Surrogate-model predictions

## Pt(111) (Fm-3m)/Cu2WS4(001) (I-42m) interface
ML-predicted r2SCAN+rVV10 results
remark: this method failed a lab check: work of separation
work of separation: 1.28 J/m²

## Pm-3n Mo3Ge(111) on P63/mmc Zr(0001)
ML-predicted r2SCAN+rVV10 results
work of separation: 4.36 J/m²

## TiN(100) (Fm-3m)/Rb2CaH4(001) (I4/mmm) interface
ML-predicted r2SCAN+rVV10 results
remark: this method failed a lab check: work of separation
work of separation: 0.4 J/m²

## Fm-3m Al(100) on Ibam Ba2ZnSb2(010)
ML-predicted r2SCAN+rVV10 results
remark: this method failed a lab check: work of separation
work of separation: 0.74 J/m²

## SrAg5(0001) (P6/mmm)/NbN(10-11) (P-6m2) interface
ML-predicted r2SCAN+rVV10 results
work of separation: 2.36 J/m²

## CoSi(110) (P213)/Tc(10-10) (P63/mmc) interface
ML-predicted r2SCAN+rVV10 results
work of separation: 4.31 J/m²

## PdSe2(001) (Pbca)/NaHF2(01-12) (R-3m) interface
ML-predicted r2SCAN+rVV10 results
work of separation: 0.18 J/m²

## Pb(100) (Fm-3m)/ScAl3C3(10-10) (P63/mmc) interface
ML-predicted r2SCAN+rVV10 results
remark: this method failed a lab check: work of separation
work of separation: 0.75 J/m²

## I41/a SrZnF4(001) on P63mc GaN(10-10)
ML-predicted r2SCAN+rVV10 results
work of separation: 1.37 J/m²

## Nb3Si2(100) (P4/mbm)/Ti5Se4(110) (I4/m) interface
ML-predicted r2SCAN+rVV10 results
work of separation: 2.66 J/m²

## NbGa3(101) (I4/mmm)/CoPt(100) (P4/mmm) interface
ML-predicted r2SCAN+rVV10 results
work of separation: 3.92 J/m²

## R-3 Pd20Te7(11-20) on P-62m TaN(10-10)
ML-predicted r2SCAN+rVV10 results
work of separation: 3.2 J/m²

## Fm-3m Pd(100) on Fm-3m K2SnCl6(100)
ML-predicted r2SCAN+rVV10 results
remark: this method failed a lab check: work of separation
work of separation: 0.45 J/m²

## Cr2AlC(0001) (P63/mmc)/TiTc(111) (Pm-3m) interface
ML-predicted r2SCAN+rVV10 results
work of separation: 4.8 J/m²

## Ag2SeO4(011) (Fddd)/RbAu(100) (Pm-3m) interface
ML-predicted r2SCAN+rVV10 results
work of separation: 0.8 J/m²

## P213 PtAl(110) on Im-3m Mo(100)
ML-predicted r2SCAN+rVV10 results
work of separation: 4.1 J/m²